These calculated values have been blurred a little, so none is exact

We ran approximate HSE06 hybrid DFT on O on F's site next to a vacancy of F in CaF2 in Fm-3m and found that its binding energy (positive if they attract) (Fermi level at the conduction band's bottom) is -0.66 eV.
We ran approximate HSE06 hybrid DFT on F on O's site next to Mg on Zn's site in InGaZnO4 in P2/m (an ordered alloy) and found that its binding energy (positive if they attract) (Fermi level at mid-gap) is 0.1 eV.
We ran approximate HSE06 hybrid DFT on P substituting for Si neighboring Ti substituting for Hf in hafnon (hafnium(IV) silicate) and found that its binding energy (positive if they attract) (P_Si(-1) + Ti_Hf(-1) → P_Si–Ti_Hf(-2)) is 0.8 eV.
We ran approximate HSE06 hybrid DFT on Mg on Cu's site next to Mg on Cu's site in Cu2O in Pn-3m (remark: the host may rearrange around Mg_Cu–Mg_Cu(0); the host may rearrange around Mg_Cu(-1)) and found that its binding energy (positive if they attract) (Fermi level at the conduction band's bottom) is 1.28 eV.
We ran approximate HSE06 hybrid DFT on substitutional Ge neighboring a N interstitial in c-elemental silicon and found that its binding energy (positive if they attract) (Ge_Si(0) + N_i(-1) → Ge_Si–N_i(-1)) is -0.11 eV.
When Nb on Hf's site next to interstitial O in monoclinic HfO2 in P21/c is calculated with approximate HSE06 hybrid DFT, the binding energy (positive if they attract) (Nb_Hf(0) + O_i(-2) → Nb_Hf–O_i(-2)) is 0.24 eV.
We ran approximate HSE06 hybrid DFT on Sn substituting for Zn neighboring Sn substituting for Zn in B4 zinc monoxide (remark: Sn_Zn–Sn_Zn(+4) may not be converged) and found that its binding energy (positive if they attract) (Fermi level at mid-gap) is -1.64 eV.
When Ca substituting for La neighboring Sr substituting for La in rhombohedral lanthanum aluminum oxide is calculated with approximate HSE06 hybrid DFT, the binding energy (positive if they attract) (Ca_La(0) + Sr_La(-1) → Ca_La–Sr_La(-1)) is -0.02 eV.
We ran approximate HSE06 hybrid DFT on F substituting for O neighboring a H interstitial in alpha-quartz silicon(IV) oxide (remark: the host may rearrange around F_O(0)) and found that its binding energy (positive if they attract) (between neutral defects) is 4.2 eV.
We ran approximate HSE06 hybrid DFT on F on O's site next to Zn on Ga's site in β-Ga2O3 in C2/m and found that its binding energy (positive if they attract) (F_O(+1) + Zn_Ga(-1) → F_O–Zn_Ga(0)) is 1.2 eV.
When As substituting for N neighboring O substituting for N in wurtzite gallium mononitride is calculated with approximate HSE06 hybrid DFT, the binding energy (positive if they attract) (As_N(0) + O_N(+1) → As_N–O_N(+1)) is 0.35 eV.
We ran approximate HSE06 hybrid DFT on Al substituting for Sc neighboring N substituting for O in bixbyite scandium(III) oxide and found that its binding energy (positive if they attract) (Al_Sc(0) + N_O(-1) → Al_Sc–N_O(-1)) is -0.2 eV.
We ran approximate HSE06 hybrid DFT on F on O's site next to La on Zr's site in ZrSiO4 in I41/amd (remark: F_O–La_Zr(-2) has rearranged away from the named sites; the host may rearrange around F_O–La_Zr(-2); the host may rearrange around F_O(-1)) and found that its binding energy (positive if they attract) (Fermi level at the host's own trapped electron's level) is -0.1 eV.
We ran approximate HSE06 hybrid DFT on Si substituting for Ga neighboring Zn substituting for Ga in CuAu-type In0.5Ga0.5As (alloy with ordered site occupancy) and found that its binding energy (positive if they attract) (between neutral defects) is 0.67 eV.
We ran approximate HSE06 hybrid DFT on a vacancy of Ge next to interstitial O in diamond-cubic Ge in Fd-3m and found that its binding energy (positive if they attract) (v_Ge(0) + O_i(0) → v_Ge–O_i(0)) is 1.9 eV.
When Si substituting for La neighboring a missing La atom in hexagonal lanthanum(III) oxide in P-3m1 is calculated with approximate HSE06 hybrid DFT (remark: Si_La–v_La can rearrange into a lower defect), the binding energy (positive if they attract) (Si_La(+1) + v_La(-3) → Si_La–v_La(-2)) is 1.01 eV.
When Cl substituting for S neighboring Re substituting for Mo in 2H-molybdenum(IV) sulfide is calculated with approximate HSE06 hybrid DFT (remark: the donor level of Re_Mo is probably too deep), the binding energy (positive if they attract) (Fermi level at mid-gap) is 0.29 eV.
We ran approximate HSE06 hybrid DFT on Al on Sn's site next to Ta on Sn's site in rutile SnO2 in P42/mnm and found that its binding energy (positive if they attract) (Fermi level at the valence band's top) is 0.09 eV.
We ran approximate HSE06 hybrid DFT on a nitrogen–silicon divacancy in beta-trisilicon tetranitride (remark: v_Si can rearrange into a lower defect) and found that its binding energy (positive if they attract) (v_N(+1) + v_Si(-2) → v_N–v_Si(-1)) is 4.28 eV.
We ran approximate HSE06 hybrid DFT on Ge substituting for Zr neighboring Sc substituting for Zr in monoclinic zirconium oxide in P21/c (remark: the host may rearrange around Ge_Zr–Sc_Zr(+1)) and found that its binding energy (positive if they attract) (Ge_Zr(+1) + Sc_Zr(0) → Ge_Zr–Sc_Zr(+1)) is 0.29 eV.
We ran approximate HSE06 hybrid DFT on B substituting for Si neighboring a missing Ge atom in zinc-blende Si0.5Ge0.5 (alloy with ordered site occupancy) (remark: B_Si–v_Ge(0) can rearrange into a lower defect; B_Si(-1) can rearrange into a lower defect; v_Ge(0) can rearrange into a lower defect) and found that its binding energy (positive if they attract) (between neutral defects) is 0.17 eV.
We ran approximate HSE06 hybrid DFT on Nb on W's site next to P on Se's site in 2H-WSe2 in P63/mmc and found that its binding energy (positive if they attract) (Fermi level at mid-gap) is -0.8 eV.
When Ga substituting for In neighboring Si substituting for In in bixbyite indium sesquioxide is calculated with approximate HSE06 hybrid DFT, the binding energy (positive if they attract) (Ga_In(0) + Si_In(+1) → Ga_In–Si_In(+1)) is 0.83 eV.
We ran approximate HSE06 hybrid DFT on Li substituting for Al neighboring S substituting for N in wurtzite aluminium nitride in P63mc and found that its binding energy (positive if they attract) (Li_Al(+1) + S_N(+1) → Li_Al–S_N(+2)) is 1.49 eV.
We ran approximate HSE06 hybrid DFT on La on Zr's site next to Mg on Hf's site in HfZrO4 in Pc (an ordered alloy) (remark: the host may rearrange around La_Zr–Mg_Hf(+1); the host may rearrange around Mg_Hf(+1); a lower state of Mg_Hf(+1) may be missing) and found that its binding energy (positive if they attract) (La_Zr(0) + Mg_Hf(+1) → La_Zr–Mg_Hf(+1)) is 1.28 eV.
We ran approximate HSE06 hybrid DFT on an arsenic–boron divacancy in c-boron monoarsenide (remark: v_As–v_B can rearrange into a lower defect; v_As(0) can rearrange into a lower defect) and found that its binding energy (positive if they attract) (between neutral defects) is 2.46 eV.
When Al substituting for Ge neighboring F substituting for O in α-quartz germanium oxide in P3121 is calculated with approximate HSE06 hybrid DFT, the binding energy (positive if they attract) (Al_Ge(0) + F_O(+1) → Al_Ge–F_O(+1)) is 0.27 eV.
We ran approximate HSE06 hybrid DFT on Be on In's site next to Mg on In's site in zinc-blende InP in F-43m and found that its binding energy (positive if they attract) (between neutral defects) is 0.51 eV.
We ran approximate HSE06 hybrid DFT on N on O's site next to a vacancy of O in theta-Al2O3 in C2/m and found that its binding energy (positive if they attract) (N_O(+1) + v_O(+2) → N_O–v_O(+3)) is -0.64 eV.
When C on N's site next to C on N's site in Si2N2O in Cmc21 is calculated with approximate HSE06 hybrid DFT, the binding energy (positive if they attract) (C_N(0) + C_N(0) → C_N–C_N(0)) is 0.03 eV.
When Be on B's site next to interstitial H in h-BN in P63/mmc is calculated with approximate HSE06 hybrid DFT, the binding energy (positive if they attract) (Be_B(-1) + H_i(-1) → Be_B–H_i(-2)) is -0.86 eV.
When S on C's site next to Sn on C's site in C in Fd-3m is calculated with approximate HSE06 hybrid DFT, the binding energy (positive if they attract) (Fermi level at the valence band's top) is -1.23 eV.